# Machine-learning estimates for materials that may not exist

formula	space group	functional	result
Y2Ir4AlSn3	P-4m2	ML-DFT (r2SCAN)	plasma frequency 3.7 eV
VTi5N6	C2/m, #12	ML-DFT (r2SCAN)	plasma energy in r2SCAN 4.3 eV
Co4V3Mn	P4/mmm, #123	ML-DFT (r2SCAN)	plasma frequency 3.1 eV
Zr3Co12Si15AuO2	Pm, #6	ML-DFT (r2SCAN)	plasma frequency 2.4 eV
Y3AuPd3	C2/m, #12	ML-DFT (r2SCAN)	plasma frequency 3.2 eV
PdPt2Te2	P-1, #2	ML-DFT (r2SCAN)	plasma frequency 3.7 eV
BaOsB	Pmmn	ML-DFT (r2SCAN)	plasma frequency 3.1 eV
Si10Ge5Ir3Pt6	I4/mmm	ML-DFT (r2SCAN)	plasma frequency 3.7 eV